Calculated results with some random noise added

According to approximate DFT-HSE06, a hafnium–oxygen divacancy (V_Hf–V_O) in polar orthorhombic hafnium oxide (Pca2_1) (remark: v_Hf–v_O(-6) may not be converged; v_Hf(-4) may not be converged; v_Hf can rearrange into a lower defect) has a binding energy Eb (energy released on pairing) for n-type limit, EF = Ec of -0.44 eV.